formula & space group & method & remark & result \\
\hline
InHfS₂ & P3m1, no. 156 & ML-r2SCAN+rVV10 & - & intraband plasma frequency 4.3 eV \\
amorphous Ta54B32Zn14 oxide & - & ML-r²SCAN & a learned potential made the glass & dielectric constant κ (static) 13 \\